Estimates only: a machine-learned model predicted what each named method would give, and no value below is a calculation or measurement. Some random noise has been added.

Note on the Mg_Si substitutional defect at the junction of CoSi and SiGe(110) (remark: an idealized interface): best-site segregation energy (interface minus semiconductor interior) with ML-r²SCAN is -1.77 eV.
ML-r²SCAN | one Na atom in an interstitial position at the VN/Si(110) interface (remark: an idealized interface) | interface segregation energy | -1.64 eV
We report the ML-r²SCAN segregation energy (energy change on moving the dopant from inside the semiconductor to its most stable interface site) for the Ge_Si substitutional defect at the plane of contact between TaS2 (relaxed from COD 9007815) and Si(001) (remark: an idealized interface) as 0.3 eV.
Using ML-r²SCAN, we find that the interface segregation energy (referenced to the dopant inside the semiconductor, negative if the best interface site attracts it) for interstitial Ti at the Si(111) face beneath a layer of LaB6 (remark: an idealized interface) is -1.61 eV.
The ML-r²SCAN functional places the segregation energy (best interface site versus semiconductor bulk, negative values favour pile-up) for interstitial Au at the junction of Mg and Si(110) (remark: an idealized interface) at -3.72 eV.
ML-r²SCAN predicts the segregation energy (energy change on moving the dopant from inside the semiconductor to its most stable interface site) for TiB2 on Si(111) with substitutional Mg on the Si site at the interface (remark: an idealized interface) to be about -2.79 eV.
For reference, the ML-r²SCAN dopant segregation energy for substitutional Zn on the Si site in the interfacial region of Sr (fcc)/Si(111) (remark: an idealized interface) is about -1.54 eV.
For Ta5Si3 on Si(111) with Be on a host lattice site at the interface (remark: an idealized interface), we find the ML-r²SCAN interface segregation energy (lowest-energy interface site minus semiconductor bulk site) to be -2.60 eV.
Using ML-r²SCAN, we find that the dopant segregation energy (best interface site relative to the semiconductor interior, negative if the interface is preferred) for the Sn-on-Ge substitution in the interfacial region of W/Ge(110) (remark: an idealized interface) is -0.57 eV.
The short answer is that the ML-r²SCAN minimum segregation energy (interface minus semiconductor interior, at the most favourable site) for Mg occupying one Si site located at the Si(001)/Cu (fcc) boundary (remark: an idealized interface) is -2.29 eV.
Using ML-r²SCAN, we find that the segregation energy (negative when the best interface site is more stable than a site inside the semiconductor) for an interstitial Li atom at the interface of Nb3Ge on SiGe(110) (remark: an idealized interface) is -0.8 eV.
